Estimates, from a fitted model

For each compound: ML-estimated static dielectric constant; ML-estimated T_m [K]; ML-estimated atomic volume [Å³]
Sr5Ta1.85Nb2.15O15: 35.8 2046 13.4
AlNaGe4O10: 8.1 1463 12.7
BaHf(GeO3)3: 9.3 1845 15.1
Pd3ZrK2O9: 11.7 1351 13.7
MgCa2Ge2O7: 12.8 1631 13.6
NaBrO2: 6.2 578 16.3
HPbI0.8Br0.2O (Pnma): 19.4 734 21
Ir0.2Sn0.8O2: 12.9 1855 11.6